Machine-learning estimates, not calculations

[ML-r²SCAN+rVV10] tetragonal tantalum dioxide (100) on a rhombohedral LiPb(10-11) substrate: interfacial work of separation = 1.2 J m⁻²
[ML-r²SCAN+rVV10] hexagonal terbium(10-10) on an inverse perovskite Ti3InN(100) substrate: interfacial work of separation = 2.62 J m⁻²